1L-MoSi$_{2}$N$_{4}$ supported on Os(10-10)
functional: ML-r2SCAN+rVV10 with HSE06 band edges
remark: this method failed a lab check
electron Schottky barrier: 0.49 eV